Estimates for ideal, clean interfaces

## cubic RuAl(111)/cubic ThN(111) interface
ML-estimated r2SCAN+rVV10 results
W_sep: 4.82 J/m^2

## bcc Cr(100)/orthorhombic BaI2(101) interface
ML-estimated r2SCAN+rVV10 results
remark: this method failed a lab check: work of separation
W_sep: 0.44 J/m^2

## Fm-3m PtSn2(111) on Im-3m W(110)
ML-estimated r2SCAN+rVV10 results
W_sep: 2.47 J/m^2

## Fm-3m Co2FeAl(111) on Pm-3m LiTl(100)
ML-estimated r2SCAN+rVV10 results
W_sep: 2.45 J/m^2